Machine-learning estimates, not calculations

hcp Er(0001)/cubic KCl(110) by ML-estimated r2SCAN+rVV10 (remark: this method failed a lab check: work of separation) => W_sep 0.5 J m-2
Rh(001) bonded to C54-structured TiSi2(111) by ML-estimated r2SCAN+rVV10 (remark: this method has passed no lab check, and failed one on pairs that react) => W_sep 5.3 J m-2